A fitted model's guesses.

TiSi2(010) [Fddd]/cubic RbMnF3(110) Schottky contact | ML-r2SCAN+rVV10 with HSE06 band edges (remark: this method failed a lab check) | electron barrier: 2.46 eV
bcc Li(110)/cubic CsPbF3(110) Schottky contact | ML-r2SCAN+rVV10 with HSE06 band edges (remark: this method failed a lab check) | electron barrier: 0.72 eV
bcc W(110)/rhombohedral Al4C3(0001) Schottky contact | ML-r2SCAN+rVV10 with HSE06 band edges (remark: this method failed a lab check) | electron barrier: 0.62 eV
P63/mmc NbSe2(0001) on F-43m CdTe(100) | ML-r2SCAN+rVV10 with HSE06 band edges (remark: this method failed a lab check) | electron barrier: 1.22 eV